crystal; space group; case; theory; remark; result
Zr₂Rh/AlGaAs₂(001) Schottky junction; -; -; ML-r2SCAN with HSE06 band edges; this method failed a lab check; electron barrier 0.7 eV
La₂RhSe; Cmcm; -; ML-r2SCAN+rVV10; -; plasma frequency 3.3 eV
BaPd3Si5; P63mc; -; ML-r2SCAN; -; plasma frequency 3.8 eV
Zr4Al3Ir5; P-6m2; (0001) surface; ML-r2SCAN; -; surface energy 2.0 J/m2
BaRhZnIn₂; P4/mmm; (221) facet; an ML model of the study of adsorption in HSE06 (starting from r2SCAN's structures); -; adsorption energy of NH3 by HSE06 -0.8 eV
TaV₂Co₃Si₆; P3m1; (01-11) facet; ML-r2SCAN; -; surface energy 2.2 J/m2
NbPd₁₅B₈; Cm; -; ML-r2SCAN; -; bulk modulus 184 GPa
bismuth bromide; Cmcm; 300 K; ML-r2SCAN+rVV10; -; isotopically pure lattice thermal conductivity 0.8 W/(m K)
La₂ZnGaN₂; Cm; -; ML-r2SCAN; -; bulk modulus 86 GPa
Zn₂FeNbO₆; R3; -; ML-r2SCAN+U; -; shear modulus 69 GPa
nowackiite (Cu₆Zn₃As₄S₁₂); -; substitutional Se on the As site; ML-r2SCAN with HSE06 band edges; further charges may be stable; transition level above valence band (+1/0) 0.3 eV
LaPtSnSi; P2₁/m; (100) facet; ML-r2SCAN; -; surface energy 1.0 J/m2
crystalline IrW on amorphous HfO2; -; -; ML-r2SCAN; a learned potential made the glass; unrelaxed work of separation 2.9 J/m²
RbCuGd(PO4)2; P21/c; -; ML-HSE06; -; estimated band gap 4.2 eV
C13H14OS; P-1; -; ML-r2SCAN; -; electronic permittivity 3.0
AgSbO₃/KTaO₃ heterojunction (substrate: LaGaO₃(001)); -; -; an ML model of a dielectric-dependent hybrid+SOC; this method failed a lab check; electron barrier from the first layer into the second 2.0 eV
amorphous Si60Ca32Y8 oxynitride with 54% N; -; -; ML-r2SCAN with HSE06's shift; "a learned potential made the glass; this method failed a lab check"; estimated Tauc gap 4.6 eV
P-3m1 Sb2Te(0001) on Fm-3m Li2Te(111); -; -; ML-r2SCAN+rVV10; this method failed a lab check; work of separation 0.3 J/m²
calcium metasilicate; Pnma; -; ML-r2SCAN; -; electronic permittivity 3.5
melt-quenched amorphous Ta₁₆.₇Al₉.₃La₇.₃O₆₆.₇; -; -; ML-r2SCAN; a learned potential made the glass; estimated gap with tail states 3.9 eV
Eu₂(HF₂)(PF₆)F₂; P-1; (111) facet, from the bulk band edges; ML-r2SCAN+rVV10; -; ionization energy 8.0 eV
potassium dichloroargentate; R-3m; (11-23) facet; ML-r2SCAN; -; ionization energy 5.7 eV
Sb₂Te(0001) [P-3m1]/Sb₂Te₃(0001) [R-3m] interface; -; -; ML-r2SCAN+rVV10 with HSE06 band edges; this method failed a lab check; electron barrier -0.2 eV
Y₃Ni₆Pb₅; Immm; (013) facet; ML-r2SCAN; -; work function 3.8 eV
amorphous ScSe₀.₆N₀.₆/WSe₂ monolayer heterojunction; -; -; ML-r2SCAN with hybrid band edges; "a learned potential made the glass; this method failed a lab check"; electron barrier 1.0 eV
Cs₅BiHfO₃; Cmc2₁; -; ML-r2SCAN+rVV10; -; shear modulus 7 GPa
KNbTeO₆; Imma; neutral vacancy on the O sublattice, O-rich growth conditions; ML-r2SCAN; -; formation energy 2.3 eV
LuScO₄; P2/c; -; ML-HSE06; -; electronic permittivity 3.9
C6H2F4; P21/c; -; ML-HSE06; -; estimated band gap 4.8 eV
MoSSe monolayer (S side down) in contact with HfSiS; -; -; ML-r2SCAN+rVV10; -; unrelaxed work of separation 0.3 J/m²
melt-quenched amorphous Si₃₀.₂Y₇.₁O₄₅.₇N₁₆.₉; -; -; ML-r2SCAN; a learned potential made the glass; estimated gap with tail states 3.7 eV
Ba3Ti2O7; I4/mmm; (001) surface; ML-r2SCAN; -; ionization energy 3.3 eV